Surrogate-model predictions

monoclinic HfO2, Ti substituting for Hf beside a B_Hf substitution by ML-estimated HSE06 → binding energy with pair and constituents neutral 0.32 eV
4H-SiC, Ca_C-N_i pair by ML-predicted HSE06 → equilibrium binding energy at the valence band's top 0.8 eV